Mn incorporated on the W sublattice in Lu₂WO₆ in P2₁2₁2₁ was studied in ML-r2SCAN with HSE06 band edges (remark: further charges may be stable), where its (+/0) level relative to the valence band maximum equals 0.87 eV.